Estimates from a network trained on simulations for known or invented materials (not first-principles results)

crystal  symmetry  method  ε(0)
Y<sub>4</sub>N<sub>2</sub>Te<sub>3</sub>  R-3  ML-DFT (r2SCAN)  17
cubic perovskite calcium manganite  -  ML-r²SCAN+U, with HSE06's ε∞  89
CaO<sub>3</sub> (calcium oxide)  Aea2  ML-PBE0  9
C<sub>7</sub>H<sub>14</sub>O<sub>2</sub>Cl<sub>2</sub>  P1  ML-DFT (r2SCAN)  3.7
Na<sub>2</sub>CaLa<sub>2</sub>MgW<sub>2</sub>O<sub>12</sub>  I4mm  ML-r²SCAN+U and HSE06  30
C<sub>12</sub>H<sub>18</sub>MnO<sub>14</sub>S<sub>2</sub>  P-1  ML-r²SCAN+U and HSE06  4.9
BiSbSeSO  P2<sub>1</sub>  ML-r²SCAN+rVV10  48
magnesium heptaboride  Imma  ML-DFT (r2SCAN)  17
MgCdSi2Ag4Se2S6  Cm  ML-DFT (r2SCAN)  9
ZrSi2O6  C2/c  ML-DFT (r2SCAN)  8
BaHfVO5  P-3m1  ML-r²SCAN+U and HSE06  24
SrBiCuS3  Cc  ML-r²SCAN and r²SCAN+rVV10  32
SrCaAu<sub>4</sub>Se<sub>8</sub> (strontium calcium gold selenide)  P2<sub>1</sub>3  ML-DFT (r2SCAN)  15
Ag<sub>7</sub>CuGe<sub>4</sub>Se<sub>4</sub>S<sub>8</sub>  P1  ML-DFT (r2SCAN)  11
N<sub>2</sub>S<sub>3</sub>O  Cc  ML-DFT (r2SCAN)  4.6
BaDy<sub>2</sub>CoO<sub>5</sub> (barium dysprosium cobalt oxide)  Pnma  ML-r²SCAN+U and HSE06  19
NiMnO<sub>4</sub>·H<sub>2</sub>O  C2/c  ML-r²SCAN+U and HSE06  9
SrCaSn4O10  Pbam  ML-DFT (r2SCAN)  15
Dy<sub>4</sub>Se<sub>3</sub>SBr<sub>4</sub>  P2<sub>1</sub>2<sub>1</sub>2<sub>1</sub>  ML-r²SCAN and r²SCAN+rVV10  13
Cs<sub>4</sub>MoIrCl<sub>12</sub> (cesium molybdenum iridium chloride)  P-1  ML-r²SCAN+U+rVV10 and HSE06  5.7
Ca<sub>4</sub>OI<sub>6</sub>  P6<sub>3</sub>mc  ML-DFT (r2SCAN)  10
C<sub>18</sub>H<sub>16</sub>S<sub>2</sub>  P-1  ML-r²SCAN and r²SCAN+rVV10  4.0
Ge3Te2Se  P3m1  ML-r²SCAN and r²SCAN+rVV10  102
boron arsenate  C222<sub>1</sub>  ML-DFT (r2SCAN)  5.7